Estimates for ideal, clean interfaces

## orthorhombic InS(100)/chalcopyrite CaGeN$_{2}$(001)
estimated r2SCAN+rVV10 results
separation work: 1.04 J/m²

## cubic Xe(111)/cubic GaP(111)B
estimated r2SCAN+rVV10 results
separation work: 0.18 J/m²

## bcc Nb(110)/cubic MgSe(100)
estimated r2SCAN+rVV10 results
remark: this method failed a lab check: work of separation
separation work: 1.7 J/m²

## trigonal Ag$_{2}$F(01$\bar{1}$1)/orthorhombic PdF$_{4}$(110)
estimated r2SCAN+rVV10 results
remark: this method failed a lab check: work of separation
separation work: 1.39 J/m²

## Pm-3n W(110) on Fm-3m VH2(111)
estimated r2SCAN+rVV10 results
separation work: 4.04 J/m²

## cubic LaMg$_{2}$(110)/tetragonal Th$_{2}$N$_{2}$Te(103)
estimated r2SCAN+rVV10 results
remark: this method failed a lab check: work of separation
separation work: 1.24 J/m²

## tetragonal Ba$_{2}$PbO$_{4}$(110)/rock-salt LiI(110)
estimated r2SCAN+rVV10 results
separation work: 0.77 J/m²

## P-6m2 NbN(10-12) on F-43m ZnSe(110)
estimated r2SCAN+rVV10 results
remark: this method failed a lab check: work of separation
separation work: 2.31 J/m²

## rhombohedral RbLuS$_{2}$(0001)/rhombohedral RbTbSe$_{2}$(11$\bar{2}$0)
estimated r2SCAN+rVV10 results
separation work: 0.35 J/m²

## Al(111)/ScPO$_{4}$(100) (zircon type)
estimated r2SCAN+rVV10 results
remark: this method failed a lab check: a work of adhesion's change between two substrates
ideal work of separation (W$_{sep}$): 0.49 J/m²

## TaN(10$\bar{1}$0) [P$\bar{6}$2m]/TiO$_{2}$(101) [I4$_{1}$/amd]
estimated r2SCAN+rVV10 results
remark: this method failed a lab check: work of separation
separation work: 2.78 J/m²

## P63/mmc Sr(0001) on C2/c Ta2O5(100)
estimated r2SCAN+rVV10 results
remark: this method failed a lab check: work of separation
separation work: 1.46 J/m²

## cubic ScAl$_{3}$(110)/rock-salt KI(110)
estimated r2SCAN+rVV10 results
remark: this method failed a lab check: work of separation
separation work: 0.48 J/m²

## orthorhombic PbZrO$_{3}$(001)/tetragonal SrHBr(001)
estimated r2SCAN+rVV10 results
separation work: 0.55 J/m²

## Pm-3m NdHg(111) on Cmcm ZrGe2(010)
estimated r2SCAN+rVV10 results
separation work: 2.29 J/m²

## CuZn(110)/MgWO$_{4}$(010) (wolframite type)
estimated r2SCAN+rVV10 results
remark: this method failed a lab check: a work of adhesion's change between two substrates
ideal work of separation (W$_{sep}$): 0.54 J/m²